Neural-network predictions (not first-principles results)

When Ga at the Si position in SiC in P63mc (at the defect's most favorable μ limit) is calculated with ML-r2SCAN with HSE06 band edges (remark: further charges may be stable), the formation energy with the Fermi level at midgap is 1.18 eV.
When a native Zn interstitial in Mg3Zn2O5 in Cmcm (at the defect's most favorable μ limit) is calculated with ML-r2SCAN with HSE06 band edges (remark: further charges may be stable), the formation energy with the Fermi level at midgap is 4.13 eV.
When Na at the Zn position in CdZnSe2 in P-4m2 (at the defect's most favorable μ limit) is calculated with ML-r2SCAN+rVV10 with HSE06 band edges (remark: further charges may be stable), the formation energy with the Fermi level at midgap is 0.52 eV.
We ran ML-r2SCAN with HSE06 band edges on Si at the B position in CsTaB2O6 in Pmn21 (at the defect's most favorable μ limit) (remark: further charges may be stable) and found that its formation energy with the Fermi level at midgap is 1.10 eV.
We ran ML-r2SCAN with HSE06 band edges on a native Sb interstitial in Ga8As7Sb in F-43m (at the defect's most favorable μ limit) (remark: further charges may be stable) and found that its formation energy with the Fermi level at midgap is 4.04 eV.
We ran ML-r2SCAN with HSE06 band edges on Li at the Ba position in BaTe3O7 in C2 (at the defect's most favorable μ limit) (remark: further charges may be stable) and found that its formation energy with the Fermi level at midgap is 0.66 eV.
We ran an ML model of the study of a defect (r2SCAN, against HSE06's band edges) on the Ni interstitial in SrLa2Al2TiO9 in P3c1 (remark: further charges may be stable) and found that its defect formation energy at mid-gap under the most favorable growth conditions is 3.46 eV.
When the H interstitial in ZrO2 in Fm-3m (at the defect's most favorable μ limit) is calculated with ML-r2SCAN with HSE06 band edges (remark: further charges may be stable), the formation energy with the Fermi level at midgap is 1.25 eV.
When a native Mg interstitial in SrMgTi2O6 in R3 is calculated with an ML model of the study of a defect (r2SCAN, against HSE06's band edges) (remark: further charges may be stable), the defect formation energy at mid-gap under the most favorable growth conditions is -1.49 eV.
We ran an ML model of the study of a defect (r2SCAN, against HSE06's band edges, with one trapped carrier's self-interaction removed) on O at the Si position in Be2AlGeSiN5 in Cc (remark: further charges may be stable) and found that its defect formation energy at mid-gap under the most favorable growth conditions is 7.89 eV.
We ran ML-r2SCAN+rVV10 with HSE06 band edges on a Ca vacancy in Ca2SnS4 in Fddd (at the defect's most favorable μ limit) (remark: further charges may be stable) and found that its formation energy with the Fermi level at midgap is 1.62 eV.
When Nb at the Cu position in KCu2GaO6 in P-31m is calculated with an ML model of the study of a defect (r2SCAN, against HSE06's band edges) (remark: further charges may be stable), the defect formation energy at mid-gap under the most favorable growth conditions is 2.43 eV.